Q: What does ML-r2SCAN+rVV10 give for the I-42d AgAlS2(103)/P6_3/mmc MoS2(0001) interface (remark: this method failed a lab check)?
A: The work of separation W_sep is 0.24 J m-2.

Q: What does ML-r2SCAN+rVV10 give for the Fd-3m ZnRh2O4(111)/Fm-3m SrTe(100) interface (remark: this method failed a lab check)?
A: The work of separation W_sep is 1.64 J m-2.

Task: estimate the ML-r2SCAN+rVV10 result for the Pm-3n Nb3Sn(110)/P6_3mc AlN(0001)A interface (remark: this method failed a lab check).
Answer: work of separation W_sep 4.46 J m-2

Q: What does ML-r2SCAN+rVV10 give for Pm-3m YPt3(111) on Imma Zn2SnO4(011) [spinel (111)], fit 2 (remark: this method failed a lab check)?
A: The work of separation W_sep is 2.11 J m-2.

Q: What does ML-r2SCAN+rVV10 give for the F-43m ZnSe(110)/Pnma TiSi(001) interface (remark: this method failed a lab check)?
A: The work of separation W_sep is 1.10 J m-2.

Task: estimate the ML-r2SCAN+rVV10 result for the P6_3/mmc Ru(10-10)/F-43m InAs(111)A interface (remark: this method failed a lab check).
Answer: work of separation W_sep 2.97 J m-2

Q: What does ML-r2SCAN+rVV10 give for the P6_3/mmc Sr(0001)/Fm-3m ScB12(111) interface (remark: this method failed a lab check)?
A: The work of separation W_sep is 3.18 J m-2.

Q: What does ML-r2SCAN+rVV10 give for P-6m2 LiPd(10-11) on Cmcm SnSe(010) (remark: this method failed a lab check)?
A: The work of separation W_sep is 1.24 J m-2.

Task: estimate the ML-r2SCAN+rVV10 result for the P6_3mc BeO(10-10)/Fm-3m BaS(100) interface, lattice match 2 (remark: this method failed a lab check).
Answer: work of separation W_sep 0.62 J m-2

Q: What does ML-r2SCAN+rVV10 give for the Pm-3m NiAl(110)/P6_3/m Sr3GaN3(0001) interface (remark: this method failed a lab check)?
A: The work of separation W_sep is 1.57 J m-2.

Q: What does ML-r2SCAN+rVV10 give for the P6_3/mmc MoTe2(0001)/F-43m CdS(111)A interface (remark: this method failed a lab check)?
A: The work of separation W_sep is 0.39 J m-2.

Task: estimate the ML-r2SCAN+rVV10 result for the I4/mmm TiAl3(112)/Pnma SrNbO3(100) interface (remark: this method failed a lab check).
Answer: work of separation W_sep 2.12 J m-2

Q: What does ML-r2SCAN+rVV10 give for the C2/c SrGa4O7(100)/R-3 Ba2BiSbO6(01-12) interface (remark: this method failed a lab check)?
A: The work of separation W_sep is 1.86 J m-2.

Q: What does ML-r2SCAN+rVV10 give for the P4/nmm LaSF(001)/Fm-3m K2SnCl6(110) interface, lattice match 2 (remark: this method failed a lab check)?
A: The work of separation W_sep is 0.27 J m-2.

Task: estimate the ML-r2SCAN+rVV10 result for the P4/nmm CuMnAs(100)/P-6m2 MoP(10-11) interface (remark: this method failed a lab check).
Answer: work of separation W_sep 2.72 J m-2

Task: estimate the ML-r2SCAN+rVV10 result for Cmcm CsCuO(110) on R-3c LaCuO3(10-14) (remark: this method failed a lab check).
Answer: work of separation W_sep 0.76 J m-2

Q: What does ML-r2SCAN+rVV10 give for the Pnma Ca2Sn(001)/P4_2/mnm TiO2(100) interface (remark: this method failed a lab check)?
A: The work of separation W_sep is 1.43 J m-2.

Q: What does ML-r2SCAN+rVV10 give for the C2/c YNbO4(22-1)/Fm-3m Au(111) interface (remark: this method failed a lab check)?
A: The work of separation W_sep is 0.95 J m-2.

Task: estimate the ML-r2SCAN+rVV10 result for the P6_3mc CdBr2(0001) [4H polytype]/Fd-3m HfMo2(111) interface (remark: this method failed a lab check).
Answer: work of separation W_sep 1.23 J m-2

Q: What does ML-r2SCAN+rVV10 give for the Fm-3m YH2(111)/P-42_1m BaSe3(100) interface (remark: this method failed a lab check)?
A: The work of separation W_sep is 1.94 J m-2.

Q: What does ML-r2SCAN+rVV10 give for the P4/nmm BaHI(001)/F-43m AlAs(110) interface (remark: this method failed a lab check)?
A: The work of separation W_sep is 0.19 J m-2.

Task: estimate the ML-r2SCAN+rVV10 result for the I4/mcm Mo2B(001)/Pm-3n Nb3Au(110) interface (remark: this method failed a lab check).
Answer: work of separation W_sep 5.50 J m-2

Task: estimate the ML-r2SCAN+rVV10 result for the Fm-3m ZrB12(111)/Cmcm NbB(010) interface (remark: this method failed a lab check).
Answer: work of separation W_sep 6.17 J m-2

Task: estimate the ML-r2SCAN+rVV10 result for the P6_3/mmc Os(0001)/Cmcm ZrSi2(001) interface, lattice match 3 (remark: this method failed a lab check).
Answer: work of separation W_sep 4.52 J m-2